Within ML-r2SCAN, orthorhombic AgGaSrTe$_{3}$ (space group C222$_{1}$, #20) is found to have a magnetic moment of 0.000 μB per atom.

Within ML-r2SCAN, the (11$\bar{2}$0) hexagonal AsCs$_{3}$O$_{4}$ surface (space group P6$_{3}$, #173) (from the bulk band edges) is found to have an E$_{vac}$ − E$_{CBM}$ of 0.48 eV.

Within ML-r2SCAN, hexagonal Ba$_{4}$Ir$_{2}$O$_{12}$Ti (space group P6$_{3}$mc, #186) is found to have a ⟨ω$_{ph}$⟩ of 310 cm^-1.

Within ML-r2SCAN shifted to the HSE06 gap, rhombohedral O$_{12}$Tl$_{6}$U (space group R$\bar{3}$, #148) is found to have a theoretical maximum power conversion efficiency of a 0.5 μm thick solar cell from direct absorption of 17.2 %.